Neural-network predictions for possibly hypothetical materials:

[ML-r²SCAN] Y-V-Sr compound YVSr₂ (P4/mmm): plasma frequency ωp = 2.11 eV